Estimates, from a fitted model

ML-estimated elastic constant c11 [GPa]
Ni4CeSb12: 157
LiBr0.8Cl0.2: 42.0
GeRh3: 324
HfOs0.06Ru0.94P: 354
Ru2Re: 594
YbGe3: 131
MgNa2Te2: 40.4
F-43m ZrNi4As: 252
NiBeH4: 98
ordered Cs0.5K0.5Cl: 37.9
Hg2Ge: 72
TiC0.728Ir0.182: 422
HfO0.0174C0.8526: 477
Ag0.7Cd0.3: 117
AlS: 125
Fe2.46Sb1.54: 128
Sr0.2Ca0.8O0.96: 212
V3N: 379
NdK2F5: 75
CuW: 344
Pm-3 Nb6.9Hf0.1Ge: 275
In1.87Ga0.01Sb0.112S3: 82
Pt0.9Ru0.1: 347
Ca2CsI5: 24.2